Surrogate-model predictions

With ML-predicted HSE06, we obtain for the Be_In-Zn_In complex in bixbyite In2O3 (Ia-3) (remark: shallow levels aren't counted) a -1/-2 ionization level above the VBM of 1.73 eV. Calculations on F on Si's site next to S on Si's site in 4H-SiC with estimated HSE06 yield a binding energy for all-neutral constituents of 2.39 eV. Calculations on a nearest-neighbor pair of S substituting for O and As on the O site in theta-Al2O3 with surrogate HSE06 yield a binding energy, neutral complex from neutral partners of 0.53 eV. With ML-HSE06, we obtain for a single C atom replacing Zn paired with the Sn-on-Zn substitution at nearest-neighbour distance in wurtzite ZnO (P63mc) a pair binding energy at total charge +1 of 1.04 eV. With estimated HSE06, we obtain for a F atom occupying an O site next to Zr substituting for Sn in α-SnO (P4/nmm) a binding energy (positive if they attract) (F_O(+1) + Zr_Sn(0) → F_O–Zr_Sn(+1)) of 0.01 eV. Calculations on substitutional Si on the Hf site immediately neighbouring substitutional Cu on the Hf site in monoclinic HfO2 with ML-predicted HSE06 (remark: shallow levels aren't counted) yield a depth of the -2/-3 level below the CBM of 2.57 eV. With ML-estimated r2SCAN, we obtain for Sr_C + V_C complex in TaC (rock-salt) an activation energy for migration of 4.08 eV. Calculations on K atom at an interstitial site [+1] in BN (zinc-blende) with ML-estimated r2SCAN yield a diffusion barrier of 1.85 eV. With ML-predicted HSE06, we obtain for Ta occupying one Ga site adjacent to a single N atom replacing O in monoclinic Ga2O3 (remark: shallow levels aren't counted) a location of ε(+3/+2) above the valence band edge of 0.97 eV. With ML-estimated HSE06, we obtain for magnesium on the aluminum site paired with a Nb_Al substitution in wurtzite AlN a charge-neutral pair binding energy of 3.84 eV. With ML-estimated HSE06, we obtain for the nearest-neighbour pair of Ni occupying one Al site and the Ge_La substitutional defect in rhombohedral perovskite LaAlO3 (remark: shallow levels aren't counted) a thermodynamic +1/0 level above the valence band of 1.45 eV. Calculations on substitutional lithium on the zirconium sublattice paired with tantalum in place of one zirconium atom in monoclinic ZrO2 with ML-HSE06 (remark: shallow levels aren't counted) yield a CBM-referenced depth of ε(-2/-3) of 0.03 eV. Calculations on migration of interstitial fluorine in GaP (F-43m) (zinc-blende, charge +1) with estimated r2SCAN yield a long-range migration barrier of 1.51 eV. Calculations on the nearest-neighbour pair of S on the O sublattice and Ca substituting for Si in α-quartz SiO2 (P3221) with estimated HSE06 (remark: shallow levels aren't counted) yield a transition level above valence band (0/-1) of 3.86 eV. Calculations on a complex of an extra C atom between lattice sites and the P_O substitutional defect at nearest-neighbour separation in cubic Sc2O3 (Ia-3) with surrogate HSE06 yield a defect-pair binding energy for P_O(-1) + C_i(+2) → P_O–C_i(+1) of 2.78 eV. With ML-estimated HSE06, we obtain for Li replacing an In atom paired with a V_In vacancy in zinc-blende InP (remark: shallow levels aren't counted) a E(0/-1) − E_VBM of 0.5 eV.